ML-DFT-r2SCAN predicts that F23 La1 P3 Rb3 Sn1 (space group P-1) has a Young's modulus of elasticity of 22.4 GPa. ML-DFT-r2SCAN gives Al4 Au3 Sr2 Zn1 (space group P-4m2) a Young's modulus of elasticity of 81 GPa.